# Surrogate-model predictions (not calculations)

Mn3Al/a-Al2O3
functional: ML-r²SCAN
remark: a learned potential made the glass; this method failed a lab check
effective work function: 3.9 eV

HfMoO5 (space group Pnma)
functional: ML-r²SCANh
static dielectric constant: 12

YVO4 (space group I4_1/a)
functional: ML-r²SCAN
static dielectric constant: 16

Mo2C(010) on a t-HfO2(100) substrate
functional: ML-r²SCAN+rVV10 with HSE06 band edges
remark: this method failed a lab check
electron barrier: 2.1 eV

Zn2PN3(100)/TiO2(110) (P4_2/mnm)
functional: ML-r²SCAN+rVV10 with HSE06 band edges
valence offset (film less substrate): 1.7 eV

Cr6SiGeB4C4 (space group Amm2), (211) surface plane
functional: ML-BEEF-vdW, on RPBE's structures
adsorption energy of CO by BEEF-vdW: -1.4 eV

largely disordered CaLa/a-SiO2
functional: ML-r²SCAN
remark: a learned potential made the glass; this method failed a lab check
effective work function: 3.0 eV

C13H6HgN4OS2 (space group C2/c)
functional: ML-HSE06
electronic permittivity: 3.4

Sr2LaO3 (space group P2_12_12_1), (100) surface plane
functional: ML-r²SCAN
work function: 2.8 eV

Ra3S5In2O11 (space group F-43m)
functional: ML-r²SCAN
static dielectric constant: 12

NbCr2 on Ga2AsSb(001)
functional: ML-r²SCAN
interface energy: 0.7 J/m²

amorphous Sn65Co27Bi8 oxide
functional: ML-r²SCAN with HSE06's shift
remark: a learned potential made the glass; this method failed a lab check
predicted Tauc gap: 2.7 eV

Pt2SeO5 (space group P3m1), O migration by the interstitial mechanism, path: the easiest
functional: ML-r²SCAN on a learned potential's paths
migration barrier: 0.9 eV

Y2FeGa2 (space group I4/mmm)
functional: ML-r²SCAN
predicted band gap: 0.0 eV

Sb (space group Cmce), dilute solid solution of silicon
functional: ML-r²SCAN+rVV10
heat of solution from its element: 0.7 eV

amorphous Si76Mg14Sc10 oxide
functional: ML-HSE06
remark: a learned potential made the glass
predicted gap with tail states: 5.7 eV

ScRuAs2 (space group P6_3/mmc), (10-10) surface plane
functional: ML-r²SCAN
work function: 4.6 eV

ZnSiAs2 (space group I-42d), Co_{Zn}
functional: ML-r²SCAN with HSE06 band edges
remark: further charges may be stable
transition level above valence band (0/-1): 1.1 eV

Na2CuTiO4 (space group P-1)
functional: ML-r²SCAN
electronic permittivity by r2SCAN: 4.6

Th12Sc5In12Ag2 (space group P6_3mc)
functional: ML-r²SCAN
formation energy: -0.4 eV per atom

SbI3(0001)/Ba2ZnBi2(010)
functional: ML-r²SCAN+rVV10 with HSE06 band edges
valence offset (film less substrate): -2.4 eV

CaInMo3AuSe6 (space group P-1)
functional: ML-r²SCAN
hole mass: 1.4 m_e

Li6Th2TlH8 (space group I4/mcm), (001) surface
functional: ML-r²SCAN+rVV10
surface energy: 0.8 J/m²

Nb3S4(10-10) on a Ba3W2O9(11-23) substrate
functional: ML-r²SCAN+rVV10 with HSE06 band edges
remark: this method failed a lab check
electron barrier: 0.7 eV

Mg2SnO4 (space group P4122), O migration by the interstitial mechanism, path: the easiest
functional: ML-r²SCAN on a learned potential's paths
migration barrier: 0.7 eV

Al0.875Ga0.125Sb/GaSb on InAs(110)
functional: ML-HSE06+SOC
remark: this method failed a lab check
electron barrier from the first layer into the second: -0.3 eV

a-NbO1.82N0.45/single-layer WS2
functional: ML-r²SCAN with hybrid band edges
remark: a learned potential made the glass; this method failed a lab check
electron barrier: -0.3 eV

Li2PbMnF6 (space group R3)
functional: ML-r²SCAN+U
shear modulus: 22 GPa

CrSiBMo (space group I-4m2)
functional: ML-r²SCAN
predicted band gap: 0.0 eV

La2AcWO6 (space group P21/c), at 300 K
functional: ML-r²SCAN
isotopically pure lattice thermal conductivity: 2.2 W/(m K)

filled skutterudite LaOs4Sb12
functional: ML-r²SCAN
bulk modulus: 110 GPa

SrCa2Po6O18 (space group P-43m), Zr_{Po}
functional: an ML model of the study of a defect (r²SCAN, against HSE06's band edges, with one trapped carrier's self-interaction removed)
remark: further charges may be stable
defect's formation energy in mid-gap, under the growth that favours it: 0.8 eV